Output of a DFT surrogate for real and hypothetical materials (not first-principles results)

Task: estimate the ML-r2SCAN+rVV10 result for Ir(111) on a VB(111) substrate (remark: this method failed a lab check).
Answer: ideal work of separation 5.33 J m-2

Task: estimate the ML-DFT-HSE06 result for glassy germanium-arsenic-tellurium (24 at.% Ge, 32 at.% As and 44 at.% Te) (remark: a learned potential made the glass).
Answer: predicted E_g (without band tails) 1.37 eV

Task: estimate the ML-DFT-r2SCAN result for largely disordered Ag3Ru on amorphous ZrO2 with 7 O/nm² between them (remark: a learned potential made the glass).
Answer: unrelaxed work of adhesion 2.74 J m-2

Q: What does ML-DFT-PBEsol give for Rh₂EuP₂ (I4/mmm, no. 139)?
A: The shear modulus μ is 75 GPa.